Neural-network predictions for known or invented materials:

At the ML-r²SCAN level, Sc3Ir4Al in Pmmm, orthorhombic shows an imaginary part of the interband dielectric function at 5 eV of 17.8.
At the ML-r²SCAN level, Sc4Ir2In5 in Pbam, orthorhombic shows an imaginary part of the interband dielectric function at 5 eV of 9.0.
According to ML-r²SCAN, Hf4AlTa5 in P4/mmm, tetragonal has an imaginary part of the interband dielectric function at 5 eV of 11.9.
At the ML-r²SCAN level, SrVMn2 in P4/mmm, tetragonal shows an imaginary part of the interband dielectric function at 5 eV of 5.73.
At the ML-r²SCAN level, TaAg3 in Pm-3m, cubic shows an imaginary part of the interband dielectric function at 5 eV of 6.51.
At the ML-r²SCAN level, Mg5Ni4Pt in P4/mmm, tetragonal shows an imaginary part of the interband dielectric function at 5 eV of 4.66.
According to ML-r²SCAN, YAuZnGa2 in I-4m2, tetragonal has an imaginary part of the interband dielectric function at 5 eV of 7.95.
According to ML-r²SCAN, Ca3ScZn7Sb3Pd4 in Immm has an imaginary part of the interband dielectric function at 5 eV of 6.44.
At the ML-r²SCAN level, Ti4MoOs3 in Ima2, orthorhombic shows an imaginary part of the interband dielectric function at 5 eV of 16.2.
According to ML-r²SCAN, Nb3V3Si2 in R32, rhombohedral has an imaginary part of the interband dielectric function at 5 eV of 10.8.
At the ML-r²SCAN level, Hf4C2AsO in P-6m2, hexagonal shows an imaginary part of the interband dielectric function at 5 eV of 7.90.
According to ML-r²SCAN, Sr2Pt5Ga4 in Fmmm, orthorhombic has an imaginary part of the interband dielectric function at 5 eV of 5.71.
According to ML-r²SCAN, Ca15Zr6CrAg18Au3 in Amm2 has an imaginary part of the interband dielectric function at 5 eV of 4.43.
According to ML-r²SCAN, Sn5O2 in C2/c has an imaginary part of the interband dielectric function at 5 eV of 6.37.
According to ML-r²SCAN, MgInNi2 in Cmcm, orthorhombic has an imaginary part of the interband dielectric function at 5 eV of 7.53.
At the ML-r²SCAN level, LuHfSnC in P-3m1 shows an imaginary part of the interband dielectric function at 5 eV of 8.6.
According to ML-r²SCAN, Zr3MgCu2 in P4/mmm has an imaginary part of the interband dielectric function at 5 eV of 8.18.
According to ML-r²SCAN, Sc2MnCo2Rh2Au in Pmmm has an imaginary part of the interband dielectric function at 5 eV of 9.2.
According to ML-r2SCAN+rVV10, Er5GaS4 in I4/m, tetragonal has an imaginary part of the interband dielectric function at 5 eV of 4.89.
At the ML-r²SCAN level, La3Hf4In4 in Immm, orthorhombic shows an imaginary part of the interband dielectric function at 5 eV of 7.27.
At the ML-r2SCAN+rVV10 level, Ca3Zn2Bi4 in C2/m, monoclinic shows an imaginary part of the interband dielectric function at 5 eV of 6.56.
At the ML-r²SCAN level, Y2PdPt4Ga3 in I-4m2, tetragonal shows an imaginary part of the interband dielectric function at 5 eV of 7.01.
According to ML-r²SCAN, NiPdCuGa in I-4m2, tetragonal has an imaginary part of the interband dielectric function at 5 eV of 6.89.
At the ML-r²SCAN level, Sr10Ge10O in Immm shows an imaginary part of the interband dielectric function at 5 eV of 6.72.
According to ML-r²SCAN, Ir2ZrSn in P63/mmc, hexagonal has an imaginary part of the interband dielectric function at 5 eV of 12.2.
At the ML-r²SCAN level, Y6Rh5Zn in Immm, orthorhombic shows an imaginary part of the interband dielectric function at 5 eV of 9.3.
At the ML-r²SCAN level, Sr2Au4Zn3Sn in P-4m2 shows an imaginary part of the interband dielectric function at 5 eV of 5.17.
According to ML-r²SCAN, Hf12In9Sb3Rh8 in P-62m, hexagonal has an imaginary part of the interband dielectric function at 5 eV of 11.0.
According to ML-r²SCAN, La8Al2Au in C2/m, monoclinic has an imaginary part of the interband dielectric function at 5 eV of 4.77.
At the ML-r²SCAN level, Sc3HfGe12 in P4/mmm, tetragonal shows an imaginary part of the interband dielectric function at 5 eV of 8.7.
According to ML-r²SCAN, ZrC10 in Im-3, cubic has an imaginary part of the interband dielectric function at 5 eV of 5.11.
At the ML-r²SCAN level, La3In2Al4 in C2/m shows an imaginary part of the interband dielectric function at 5 eV of 8.46.